Machine-learning estimates for possibly hypothetical materials (not simulated directly):

Formula  Symmetry  Method  Estimated SOC-corrected band gap [eV]
HgIn4As4S  R3m  ML-r2SCAN+rVV10  0.00
C2H10F2N2Pt  P4/mnc, no. 128  ML-r2SCAN+rVV10  1.68